Formula  Symmetry  System  Functional  Remark  Result
Ho2Y3Si2  #12  (010)-oriented surface  ML-r2SCAN meta-GGA  -  work function Φ 3.2 eV
Au5RuSb5BrF36  P-1  -  ML-r2SCAN+rVV10, without spin-orbit coupling, over all directions  -  electron effective mass 13 mₑ
Au4Zn2In  #166  -  ML-r2SCAN meta-GGA  -  heat of formation -0.2 eV per atom
RbYbTaFeO6  #2  -  ML-r2SCAN meta-GGA  -  ion-clamped dielectric constant 4.4
In0.5625Al0.4375As0.5Sb0.5–ZnSe0.125Te0.875 heterointerface, (001) orientation, at the in-plane lattice constant of GaSb  -  -  ML-HSE06 with spin–orbit coupling  this method failed a lab check  conduction band lineup (second layer measured from the first layer) 0.6 eV
Zr3SiN2  P63/mmc  (20-21) surface  ML-r2SCAN meta-GGA  -  work function Φ 3.2 eV
Ba7MgTi2Al2O22  C2  -  ML-r2SCAN+rVV10  -  bulk modulus B 105 GPa
amorphous Si84Zr16 oxide  -  -  ML-r2SCAN+rVV10  a learned potential made the glass  material density 2.6 g/cm3
cubic K2Pt(111) contacted by tetragonal TiAl(101)  -  -  ML-r2SCAN+rVV10 with HSE06 band edges  this method failed a lab check  electron Schottky barrier 0.2 eV
monolayer InSe on Bi(01-12)  -  -  ML-r2SCAN+rVV10  -  unrelaxed separation energy per unit area 0.3 J/m²
W2CuGa5  #115  -  ML-GGA-PBEsol  -  heat of formation 0.0 eV per atom
amorphous Ta54Ti26Hf20 oxide  -  -  ML-r2SCAN+rVV10  a learned potential made the glass  material density 7.2 g/cm3
In0.375Ga0.625As–Al0.75Ga0.25As0.875Sb0.125 heterointerface, (001) orientation, at the in-plane lattice constant of In0.8125Ga0.1875P  -  -  ML-HSE06 with spin–orbit coupling  this method failed a lab check  conduction band lineup (second layer measured from the first layer) 0.7 eV
TaTiAlOxNy glass (Ta:Ti:Al = 79:13:8, O:N = 85:15)  -  -  ML-r2SCAN meta-GGA  a learned potential made the glass  estimated bandgap energy with band tails included 2.7 eV
Mo3SiN  P-421m  neutral N vacancy, N-rich  ML-GGA-PBEsol  -  defect formation enthalpy ΔHf 1.2 eV
monolayer PtSe2 on Sc(0001)  -  -  ML-r2SCAN+rVV10 with HSE06 band edges  this method failed a lab check  electron Schottky barrier 1.4 eV
In0.0625Ga0.9375N–In0.125Al0.25Ga0.625N heterointerface, (10−10) orientation, at the in-plane lattice constant of In0.375Al0.625N  -  -  ML-HSE06 with spin–orbit coupling  this method failed a lab check  conduction band lineup (second layer measured from the first layer) 0.1 eV
Pa5Bi2Sb3Cl3F2  #12  -  ML-r2SCAN+rVV10  -  heat of formation -1.6 eV per atom
Si0.91Bi0.05B0.04O1.955 glass  -  -  ML-r2SCAN meta-GGA  a learned potential made the glass  total dielectric constant (electronic + ionic) 4.1
a-ZrO2 covered by PtNi  -  -  ML-r2SCAN meta-GGA  a learned potential made the glass  unrelaxed interfacial separation energy per unit area 1.8 J/m²
two-layer CrGeTe3  -  -  ML-r2SCAN+rVV10  this method failed a lab check  W_sep 0.29 J/m²
Ir3O4F4  P3m1  -  ML-HSE06 hybrid DFT  -  estimated Eg 0.1 eV
Ba2RhPdAl6  #71  -  ML-r2SCAN meta-GGA  -  plasma energy ħω_p 2.4 eV
I41/amd Mo2N(001) on Fd-3m La2Zr2O7(110)  -  -  ML-r2SCAN+rVV10 with HSE06 band edges  this method failed a lab check  electron Schottky barrier 1.6 eV